ML-HSE06, on the structure from r2SCAN gives K2LiO4Sb (I-4, no. 82) an electronic permittivity in HSE06 of 2.6.